formula, space group, theory, interband ε2 averaged over 800–2500 nm
Sr3Mg3Cu20Pd2, "P21, No. 4", ML-r2SCAN, 47.4
FePtSi2, "Fm-3m, No. 225", ML-r2SCAN, 31.0
Ca3Y12Co6Rh17, "P4/mmm, No. 123", ML-r2SCAN, 40.1
Ba3Pt2Bi4, "C2/m, No. 12", ML-r2SCAN, 19.1
Ag2ZnCu, "P4mm, No. 99", ML-r2SCAN, 18.7
FePdIn2, P21/m, ML-r2SCAN, 39.3
hafnium diantimonide, "Pnma, No. 62", ML-r2SCAN+rVV10, 30.4
Ti3Cu2In, "P4/mmm, No. 123", ML-r2SCAN, 31.4
Ti3IrPdRh, "P4/mmm, No. 123", ML-r2SCAN, 39.9
Ti3MoB4, Pm, ML-r2SCAN, 24.9
Nd20Ag6Au4C5, "P41, No. 76", ML-r2SCAN, 34.0
NiRhTeIn, "P2, No. 3", ML-r2SCAN, 31.1
Co3Al2Ge2, R3m, ML-r2SCAN, 21.7
GaCdRh3, "Pnma, No. 62", ML-r2SCAN, 51.1
TiTa2Zn2, "Fddd, No. 70", ML-r2SCAN, 44.7
Nd4SbTe3, Cmmm, ML-r2SCAN+rVV10, 2.7
NBa3Ga4, "P4/mmm, No. 123", ML-r2SCAN, 21.3
Pt2MnCd, "P4/mmm, No. 123", ML-r2SCAN, 33.9
ErRu4Al9Si6, P42/nmc, ML-r2SCAN, 16.8
VMoAl6, "P4/mmm, No. 123", ML-r2SCAN, 15.1
Zr4Ti12Ga4CoGe10, "P2/m, No. 10", ML-r2SCAN, 35.8
CaZr9Zn8Ir3, P4/mmm, ML-r2SCAN, 38.7
Al4Ga4MoIr2Rh6, "R3m, No. 160", ML-r2SCAN, 26.0
Ni2Ag3Sn3Te2Au, Cmcm, ML-r2SCAN, 32.6